lithium thallium plutonium oxide Li$_{2}$TlPuO$_{6}$ (#148)
functional: ML-r²SCAN
hole effective mass m$_{p}$*: 2.5 m_e

LaCu6Zn6 (Immm)
functional: ML-r²SCAN
bulk modulus B: 110 GPa

Ca$_{4}$O$_{19}$Te$_{6}$ (#197)
functional: ML-HSE
ε$_{∞}$: 3.7

GaAs/Al$_{0.4375}$Ga$_{0.5625}$As$_{0.3125}$P$_{0.6875}$ heterojunction grown on InP(001)
functional: ML-HSE06+SOC
remark: this method failed a lab check
valence band discontinuity ΔE$_{v}$ (positive if higher in GaAs): 0.4 eV